These calculated values have been blurred a little, so none is exact

| Formula | Symmetry | Case | Functional | Remark | Binding energy Eb (positive means attraction) for neutral defects [eV] |
|---|---|---|---|---|---|
| monoclinic hafnium(IV) oxide | P2_1/c, no. 14 | pair made of a substitutional tungsten impurity at the hafnium site and a hafnium monovacancy | approximate hybrid DFT (HSE06) | the host may rearrange around W_Hf–v_Hf(0); W_Hf–v_Hf can rearrange into a lower defect; the host may rearrange around v_Hf(0) | 3.96 |